Estimates, from a fitted model

Columns: ML-estimated formation energy [eV/at.]; ML-estimated Young's modulus [gigapascals]; ML-estimated highest optical mode frequency [cm⁻¹]; ML-estimated thermal conductivity [W/(cm K)]; ML-estimated Debye temperature [K]
CsGaH₄: -0.25 13.0 1811 0.0177 161
Yb₂O₄Ba: -3.55 151 596 0.0278 351
LuBr₃: -2.12 24.0 209 0.0148 136
VSe0.1S0.943: -1.14 171 394 0.0456 455
CsN: -0.19 16.4 1301 0.0125 121
LaPb: -0.74 66 113 0.116 176
FeRh₃: -0.09 311 235 0.484 432
K₆ZnO₄: -1.46 43.3 441 0.0170 296
CoBi: 0.10 144 235 0.159 244
ScNO4 (Pcca): -1.68 70 1437 0.0434 430
TbCo29Ni3: -0.04 199 300 0.422 419
BrCl: -0.12 11.9 414 0.0124 128
KAgS: -0.79 41.0 227 0.0107 224
CdCu₃: -0.02 101 225 1.88 274
MoAg₄ (I4/m): 0.27 115 196 0.207 233
Cs2KFeCl6: -1.87 22.1 297 0.0098 172